ML-r2SCAN+rVV10 with HSE06 band edges predicts that a rhombohedral Ba$_{3}$Nb$_{2}$O$_{8}$ (01$\bar{1}$5)/hexagonal Na$_{3}$P (10$\bar{1}$1) heterostructure has a VBO (Ba$_{3}$Nb$_{2}$O$_{8}$ − Na$_{3}$P) of -4.0 eV.
ML-r2SCAN gives amorphous Co28Al28Si24B20 oxynitride with 15% N (remark: a learned potential made the glass) a DC dielectric constant of 7.3.
ML-r2SCAN gives SiLaON glass (26.6 at.% Si, 9.8 at.% La, 54.6 at.% O and 8.9 at.% N) (remark: a learned potential made the glass) a DC dielectric constant of 10.
ML-r2SCAN+U predicts that Fe$_{3}$AsP$_{3}$O$_{14}$ (space group P1) has a hole effective mass m$_{h}$* of 23 m₀.
ML-r2SCAN+rVV10 with HSE06 band edges predicts that a CuAu-I-type MnPt (110)/orthorhombic Sr$_{2}$Sn (001) Schottky contact (remark: this method failed a lab check) has a barrier height Φ$_{Bn}$ of 0.4 eV.
ML-r2SCAN+rVV10 predicts that amorphous Hf66Al22Ti12 oxide (remark: a learned potential made the glass) has an energy of formation ΔE$_{f}$ of -3.6 eV atom⁻¹.
ML-r2SCAN gives Sn$_{2}$In$_{2}$Sr$_{3}$ (space group C2/m) an E$_{form}$ of -0.7 eV atom⁻¹.
ML-r2SCAN+U gives Fe$_{3}$BiO$_{6}$ (space group P2$_{1}$2$_{1}$2$_{1}$) (remark: without LO-TO splitting) a highest optical phonon frequency at Γ of 723 1/cm.
ML-HSE06 predicts that the (001) surface of NbSe3 (space group P21/m) (from the bulk band edges) has an ionization potential of 5.3 eV.
ML-r2SCAN+rVV10 predicts that a neutral Cu vacancy in Cu2InGaTe4 (space group I-4) (Cu-rich) has an energy of formation of 0.1 eV.
ML-r2SCAN predicts that the Sr(AuO$_{3}$)$_{2}$·H$_{2}$O (100) surface (space group P2$_{1}$/c) has an ionization potential of 6.5 eV.
ML-RPBE predicts that the La$_{4}$GeAsN (100) surface (space group Cmcm) has a DFT-RPBE adsorption energy E$_{ads}$ of H of -0.7 eV.
ML-RPBE predicts that the Sn$_{2}$Ti$_{6}$Sb (10$\bar{1}$4) surface (space group R32) has a DFT-RPBE adsorption energy E$_{ads}$ of S of -3.4 eV.
ML-r2SCAN gives Sc$_{3}$NiSb$_{8}$ (space group P2/m) a plasma frequency of 3.5 eV.
ML-r2SCAN+rVV10 predicts that Mo$_{2}$WN$_{6}$ (space group P3m1) (remark: without LO-TO splitting) has a highest optical phonon frequency at Γ of 1080 1/cm.
ML-r2SCAN+U gives TiMn$_{7}$Ca$_{7}$SrO$_{22}$ (space group Cm) a plasma frequency of 2.1 eV.
ML-RPBE gives the (100) surface of HfNbSi2P2 (space group P4mm) a DFT-RPBE adsorption energy E$_{ads}$ of H of -0.6 eV.
ML-r2SCAN predicts that Ta2TiNb6Ga6Pt (space group F-43m) has an E$_{form}$ of -0.4 eV atom⁻¹.
ML-r2SCAN+rVV10 gives RbSmCdSe3 (space group Cmcm) (at 300 K) an isotopically pure lattice thermal conductivity of 1.2 W m⁻¹ K⁻¹.
ML-r2SCAN+U predicts that Co2AlPuO6 (space group R3) (at 300 K) has an isotopically pure lattice thermal conductivity of 9 W m⁻¹ K⁻¹.
ML-r2SCAN+rVV10 gives TcTlTaCs$_{3}$O$_{8}$ (space group P2$_{1}$/m) an estimated band gap E$_{g}$ of 2.5 eV.
ML-r2SCAN+U+rVV10 predicts that K7Co7O16 (space group P-4) has a shear modulus G of 19 GPa.
ML-r2SCAN with HSE06's shift gives Si–Se–S glass (23 at.% Si, 71 at.% Se and 6 at.% S) (remark: a learned potential made the glass; this method failed a lab check) an estimated optical gap E$_{opt}$ from Tauc extrapolation of 2.0 eV.
ML-r2SCAN predicts that Ca$_{4}$O$_{9}$As$_{2}$ (space group P2$_{1}$) has an electron band mass of 0.5 m₀.
ML-r2SCAN+rVV10 with HSE06 band edges gives Mg on In's site in InAsSe3 (space group C2/m) (in the growth that favours it most) (remark: further charges may be stable) a formation energy with the Fermi level at midgap of 0.6 eV.
ML-r2SCAN gives SiO$_{2}$/HfO$_{2}$ (amorphous, oxide dipole layer with Na/B = 75/25) (remark: a learned potential made the glass; this method failed a lab check; the HfO2 is largely crystalline) a threshold voltage shift of -1.37 V.
ML-HSE06 gives K vacancy in K2BeSiS4 (space group C2/c) (remark: further charges may be stable) a (0/−) thermodynamic transition level above the valence band edge of 0.4 eV.
ML-r2SCAN+rVV10 predicts that AlN glass (atomic ratio Al:N = 75:25, density 2.815 g/cm³) (remark: a learned potential made the glass) has an energy of formation ΔE$_{f}$ of -0.4 eV atom⁻¹.
an ML model of the study of a defect (r2SCAN, against HSE06's band edges) predicts that the H$_{\mathrm{i}}$ defect in CoAs$_{3}$ (space group Im$\bar{3}$) (remark: further charges may be stable) has a mid-gap defect formation energy in the most favourable chemical-potential limit of 1.5 eV.
ML-r2SCAN gives the Tb/c-BN (001) interface an interfacial energy σ of 1.0 J/m2.
ML-r2SCAN gives lead barium bismuth oxide glass (Ba/(Pb+Ba+Bi) = 0.27, Bi/(Pb+Ba+Bi) = 0.08) (remark: a learned potential made the glass) a DC dielectric constant of 16.
ML-r2SCAN predicts that an isolated Rh solute atom in In (space group I4/mmm) has a solution energy relative to the elemental solute of -0.1 eV.